# ML estimates for possibly hypothetical materials

ML-r2SCAN predicts that an YSn3/AlN(000-1) Schottky contact has an interfacial energy per unit area (γ_int) of 1.2 J/m^2.

ML-r²SCAN+rVV10 with HSE06 band edges gives the Ti2AlN(0001) [P63/mmc]/ZnGeO3(0001) [R-3] interface (remark: this method failed a lab check) a Schottky barrier to the conduction band of -0.1 eV.

ML-r2SCAN gives Sc6In4Po2O19 (P-1) (at 300 kelvin) an isotopically pure lattice thermal conductivity of 3.2 W m⁻¹ K⁻¹.

ML-r2SCAN predicts that crystalline ZrW on amorphous Al2O3, with 2 interfacial O atoms per nm² (remark: a learned potential made the glass) has a work of separation with slabs frozen at the interface geometry of 3.3 J/m^2.